Calculated results with some random noise added

We ran approximate HSE06 on mobile interstitial Ti in the +4 charge state in GeO2 (rutile) (remark: In r2SCAN a form with the displaced host atom further from the guest, or the host further rearranged, lies up to 0.3 eV below the lowest compact form) and found that its migration barrier (along [0 0 1]) is 0.54 eV.
We ran approximate HSE06 on Si migration by the interstitial mechanism in Al2O3 (C2/m) (θ-phase, charge +4) (remark: In r2SCAN a form with the displaced host atom further from the guest, or the host further rearranged, lies up to 0.2 eV below the lowest compact form) and found that its kinetic barrier to long-range diffusion (along [0 1 0]) is 1.21 eV.